Estimates, from a fitted model

Table. ML-estimated characteristic Debye temperature [kelvin].
CFe6Mo6 = 460
TiSnRu2 intermetallic = 440
Sn0.5Te0.2Pb0.8Se0.5 = 160
BeFe3Ge4P8 = 510
Ta2InNi = 250
Ni17Se15 (nickel selenide) = 290
GdFe3.2B1.8 = 460
LaGa2Co intermetallic = 270
NaCoH3 (sodium cobalt hydride) = 490
GeAg8O6 = 200
KScSi2O6 = 610
CuGdGe3 (copper gadolinium germanide) = 290
ZrIrAs (zirconium iridium arsenide) = 320
CeMoSi (cerium molybdenum silicide) = 250
LaSi2Rh2 = 360
NdV6S8 (neodymium vanadium sulfide) = 400
EuHfV intermetallic = 170
K2RbBiF6 (potassium rubidium bismuth fluoride) = 220
Sc(CoGe)2 (I4/mmm) = 410
Ba0.595Sr0.255Rh4Sb12 (barium strontium rhodium antimonide) (Im-3) = 260
Ti0.96Zr0.04O2 = 720
EuRuSi2 = 300
CeInRu intermetallic (P-62m) = 200
Ba0.33Sr0.67Co3 intermetallic = 240
P0.5As0.5Br3 = 120
GaSbTe = 210
Ba3CoRhO6 (barium cobalt rhodium oxide) = 290
PrNi2P2 (praseodymium nickel phosphide) = 410
BaSb2Co2 = 250
Ce3Pt8 intermetallic (Immm) = 220
TmCo4Rh2 intermetallic = 330
LaNiBi intermetallic = 220